Values estimated by a neural network for real and hypothetical materials (not simulated directly)

[ML-r²SCAN+rVV10] Gd₂Pd₂O₇ [#10], temperature: 300: mean lattice thermal conductivity with one isotope of each element at 300 K by the Boltzmann equation in r2SCAN = 10.6 W/(m K)
[ML-DFT-r2SCAN] Zn₃BeSe₄ [#215], temperature: 300: mean lattice thermal conductivity with one isotope of each element at 300 K by the Boltzmann equation in r2SCAN = 16.5 W/(m K)
[ML-r²SCAN+rVV10] KLuGeSe₃ [#11]: mean lattice thermal conductivity with one isotope of each element at 300 K by the Boltzmann equation in r2SCAN = 1.74 W/(m K)
[ML-DFT-r2SCAN] RbLiZn3O4 [Pmn21]: mean lattice thermal conductivity with one isotope of each element at 300 K by the Boltzmann equation in r2SCAN = 3.7 W/(m K)
[ML-r²SCAN+rVV10] CdSiSbP [#24], at 300 K: isotopically pure lattice thermal conductivity = 6.1 W/(m K)
[ML-DFT-r2SCAN] Sc₂Al₂Ge₂Bi₂O₁₃ [#14], temperature: 300: mean lattice thermal conductivity with one isotope of each element at 300 K by the Boltzmann equation in r2SCAN = 3.21 W/(m K)
[ML-DFT-r2SCAN] DyBr₃ [#167], at 300 K: isotopically pure lattice thermal conductivity = 0.79 W/(m K)
[ML-r²SCAN+rVV10] SnCa₅Se₆ [#12], at 300 K: isotopically pure lattice thermal conductivity = 4.8 W/(m K)